All results below come from a machine-learned surrogate that estimates what the named method would give; none is a calculation or measurement. Some random noise has been added.

In this work, the dopant segregation energy (positive if the dopant prefers the semiconductor interior to every interface site) for the Cr_i defect at the Si (100) face beneath a layer of Ti2Cu3 (remark: an idealized interface) at the surrogate r2SCAN level is -3.3 eV.
Using surrogate r2SCAN, we find that the best-site segregation energy for the S_i defect at the buried interface of Cr3Si (A15)-covered SiGe (110) (remark: an idealized interface) is about -2.04 eV.
Property: interfacial segregation energy (energy at the preferred interface site, taking the semiconductor interior as zero); system: the In-on-Si substitution where W (bcc) meets Si (111) (remark: an idealized interface); surrogate r2SCAN value: about -0.77 eV.
The segregation energy (best interface site versus semiconductor bulk, negative values favour pile-up) for the Pt interstitial at the interface that Si (100) forms with NbGe2 (remark: an idealized interface), according to surrogate r2SCAN, is -2.2 eV.
Method: surrogate r2SCAN; property: dopant segregation energy (best interface site relative to the semiconductor interior, negative if the interface is preferred); structure: the N_i defect at the Sc5Si3/Si (111) interface (remark: an idealized interface); value: -2.05 eV.
The segregation energy (dopant energy at the best interface site minus that inside the semiconductor) that surrogate r2SCAN assigns to Bi occupying one Si site at the interface between Pb and Si (110) (remark: an idealized interface) is -1.5 eV.
The surrogate r2SCAN data give the segregation energy (final minus initial energy as the dopant leaves the semiconductor interior for the best interface site) for the Zn_i defect at the Si (100) face beneath a layer of Sc5Sn3 (remark: an idealized interface) as -2.0 eV.
Based on surrogate r2SCAN, the segregation energy (minimum dopant energy over interface sites minus its energy within the semiconductor) for Pt3In (relaxed from COD 9009698) on Si (110) with the Ti_i defect at the interface (remark: an idealized interface) is estimated at -1.96 eV.
The minimum segregation energy (interface minus semiconductor interior, at the most favourable site) that surrogate r2SCAN assigns to In on the Si sublattice at the plane of contact between ScNiGa2 and Si (100) (remark: an idealized interface) is -1.6 eV.
The predicted bulk-to-interface segregation energy for an interstitial S atom placed at the Cd-on-Si (100) interface (remark: an idealized interface), using surrogate r2SCAN, is about -2.68 eV.
Based on surrogate r2SCAN, the bulk-to-interface segregation energy for P on the Si sublattice at an interface site in the Sr5Ge3 (relaxed from COD 8101451)/Si (110) stack (remark: an idealized interface) is estimated at -1.61 eV.
Surrogate r2SCAN best-site segregation energy (interface minus semiconductor interior) for Sc at an interstitial site at the boundary between Si (110) and a film of VN (remark: an idealized interface): -1.1 eV.
Note on a single N interstitial in the interfacial region of V3B2 (relaxed from COD 1510850)/SiGe (100) (remark: an idealized interface): interface segregation energy (lowest-energy interface site minus semiconductor bulk site) with surrogate r2SCAN is -2.1 eV.
For substitutional Zn at the boundary between Si (110) and a film of Cu (remark: an idealized interface), the interface segregation energy expected from surrogate r2SCAN is -1.4 eV.
Next is Al substituting for Si at the interface of Si (100) with an overlayer of Ta2Si (remark: an idealized interface), where surrogate r2SCAN puts the segregation energy (dopant energy at the best interface site minus that inside the semiconductor) at -1.37 eV.
In this work, the best-site segregation energy (interface minus semiconductor interior) for a single Sc interstitial at the boundary between Si (111) and a film of VIr (remark: an idealized interface) at the surrogate r2SCAN level is -3.4 eV.
